Estimates for ideal, clean interfaces

Calculations on a film of VNi₃(112) on RbNdO₂(101̄4) with ML-predicted r2SCAN+rVV10 (remark: this method failed a lab check: work of separation) yield a work per unit area to separate the interface into two free surfaces of 1.24 J/m2.
With ML-predicted r2SCAN+rVV10, we obtain for a film of Sr₃V₂O₈(0001) on CaO₂H₂(0001) a work per unit area to separate the interface into two free surfaces of 0.78 J/m2.
With ML-predicted r2SCAN+rVV10, we obtain for Pm-3m TbMg(110) on C2/c SrGa4O7(001) (remark: this method failed a lab check: work of separation) a work per unit area to separate the interface into two free surfaces of 2.54 J/m2.
Calculations on P6/mmm HfB2(10-11) on P63/mmc Nb4AlC3(0001) with ML-predicted r2SCAN+rVV10 yield a work per unit area to separate the interface into two free surfaces of 4.45 J/m2.
With ML-predicted r2SCAN+rVV10, we obtain for a film of MoP(101̄0) on NbIr(101) a work per unit area to separate the interface into two free surfaces of 3.69 J/m2.
With ML-predicted r2SCAN+rVV10, we obtain for a La(001)/Al₂O₃(100) (β-gallia type) stack (remark: this method failed a lab check: a work of adhesion's change between two substrates) a reversible work per unit area to separate the interface into two free surfaces of 0.59 J/m2.
With ML-predicted r2SCAN+rVV10, we obtain for a film of CaSO₄(100) on PtS(100) a work per unit area to separate the interface into two free surfaces of 0.38 J/m2.
Calculations on a film of tetragonal MoO₂(101) on LaBO₃(100) with ML-predicted r2SCAN+rVV10 (remark: this method failed a lab check: work of separation) yield a work per unit area to separate the interface into two free surfaces of 1.66 J/m2.
With ML-predicted r2SCAN+rVV10, we obtain for I4/mmm Pt2Si(112) on P6/mmm LaCu2(10-10) a work per unit area to separate the interface into two free surfaces of 3.11 J/m2.
With ML-predicted r2SCAN+rVV10, we obtain for a Mg(0001)/MnP-type NiSi(011) stack (remark: this method has passed no lab check, and failed one on pairs that react) a reversible work per unit area to separate the interface into two free surfaces of 2.24 J/m2.
With ML-predicted r2SCAN+rVV10, we obtain for a film of Hf₂Si(101) on ε-GaSe(0001) (remark: this method failed a lab check: work of separation) a work per unit area to separate the interface into two free surfaces of 0.85 J/m2.
Calculations on Im-3m W(110) on Pm-3m FeRh(111) with ML-predicted r2SCAN+rVV10 yield a work per unit area to separate the interface into two free surfaces of 4.81 J/m2.